Estimates, from a fitted model

Columns: ML-estimated Poisson's ratio; ML-estimated shear modulus μ [GPa]
Zr3Hf2N2C3, 0.20, 179
Al₀.₅Ga₀.₅Sb, 0.26, 31.8
In0.3B0.7N, 0.26, 122